Estimated by a model fitted to DFT

orthorhombic Mo$_{2}$C (101) on fcc Rh (111) by surrogate r²SCAN+rVV10 → W$_{sep}$ 4.58 J/m^2
Ce(111) on VB(101) (CrB structure) by surrogate r²SCAN+rVV10 (remark: this method has passed no lab check, and failed one on pairs that react) → W$_{sep}$ 3.43 J/m^2
La (001)/LiCl (110) by surrogate r²SCAN+rVV10 (remark: this method failed a lab check: a work of adhesion's change between two substrates) → W$_{sep}$ 0.46 J/m^2
Fm-3m YB12(111) on Fm-3m ThO2(111) by surrogate r²SCAN+rVV10 (remark: this method failed a lab check: work of separation) → W$_{sep}$ 1.62 J/m^2